ML estimates.

SrH10SO9 (Pmn21), for T = 300 K; ML-r2SCAN+rVV10; median speed of heat-carrying phonons: 2.39 km s⁻¹
ScGa(AsO4)2 (I-4), for T = 300 K; ML-DFT (r2SCAN); median speed of heat-carrying phonons: 3.24 km s⁻¹
BeTlZnGa2AgF12 (P21/c), for T = 300 K; ML-DFT (r2SCAN); median speed of heat-carrying phonons: 1.42 km s⁻¹
BaCu(PO4)F (P212121), for T = 300 K; ML-DFT (r2SCAN); median speed of heat-carrying phonons: 2.38 km s⁻¹
Y2Ti2WO10 (P213), for T = 300 K; ML-DFT (r2SCAN); median speed of heat-carrying phonons: 2.73 km s⁻¹
AgNiYF6 (P-31c), for T = 300 K; ML-r2SCAN+U; median speed of heat-carrying phonons: 1.62 km s⁻¹
Ba2Ta2Pb3O11 (Pbam), at 300 K; ML-DFT (r2SCAN); median speed of heat-carrying phonons: 1.89 km s⁻¹
Ca5MnO6 (C2/m), for T = 300 K; ML-r2SCAN+U; median speed of heat-carrying phonons: 4.22 km s⁻¹
SrMnBi2Se3S3 (P21/m), at 300 K; ML-r2SCAN+rVV10; median speed of heat-carrying phonons: 1.51 km s⁻¹
La3CrO6 (R-3), for T = 300 K; ML-r2SCAN+U; median speed of heat-carrying phonons: 2.70 km s⁻¹
SrRuF6 (P-1), for T = 300 K; ML-DFT (r2SCAN); median speed of heat-carrying phonons: 2.09 km s⁻¹
Ti2AlCr2GaO10 (C2/m), for T = 300 K; ML-r2SCAN+U; median speed of heat-carrying phonons: 4.39 km s⁻¹